amorphous Ta77Zr14Ge9 oxide was studied in ML-r2SCAN+rVV10 (remark: a learned potential made the glass), where its formation energy per atom (E_form) equals -2.99 eV/atom.
Ti17CrGa6 [Amm2] was studied in ML-r²SCAN, where its estimated E_gap equals 0.00 eV.
Within ML-r²SCAN, a (110) slab of Hf8Zr2VPtN9 [Cmm2] is found to have a surface energy σ of 2.10 J m-2.
Sr2GaNbO6 [P21/c] was studied in ML-r²SCAN, where its lattice contribution to the thermal conductivity at 300 K (directional average, single isotope per element, r2SCAN + BTE) equals 3.9 W/m-K.
Within ML-r2SCAN+U, a neutral Fe vacancy (V_Fe) in CrFe2O5 [P2/c] (Fe-rich) is found to have a formation enthalpy of 5.60 eV.
amorphous Si52S48 was studied in an ML model of a learned potential, where its density equals 2.08 g cm⁻³.
a-Hf18Si13.9Al9O22.4N36.6 was studied in ML-r2SCAN+rVV10 (remark: a learned potential made the glass), where its modulus of elasticity equals 173 GPa.
Li6CuB4O10 [P-1] (at 300 K) was studied in ML-r²SCAN, where its lattice thermal conductivity κl in the absence of isotopic disorder equals 3.6 W/m-K.
Within ML-PBEsol+U, Au3FeF8 [P1] is found to have a total (electronic + ionic) dielectric constant of 9.0.
amorphous Zr59Hf29Si12 oxide was studied in ML-r2SCAN+rVV10 (remark: a learned potential made the glass), where its modulus of elasticity equals 132 GPa.
sodium monophosphide (NaP) [P21/c] was studied in ML-r²SCAN, where its optical dielectric constant equals 7.16.
Within ML-HSE06, Ba2Fe3 [P63mc] is found to have an estimated E_gap of 0.00 eV.
Within ML-r²SCAN, a (11-22) slab of Ce5Sb3N [P63/mcm] is found to have a workfunction of 3.04 eV.
A (60-1) slab of Ti6O7 [C2/m] was studied in ML-r²SCAN, where its workfunction equals 2.38 eV.
Within ML-r²SCAN, Sr5Hf15ZrTi3O43 [Cm] is found to have an electron effective mass m* of 16.3 mₑ.
Within ML-DD-RSH-CAM, Y on Ba's site in BaF2 [Fm-3m] (remark: further charges may be stable) is found to have a (0/+1) charge transition level above the VBM of 8.97 eV.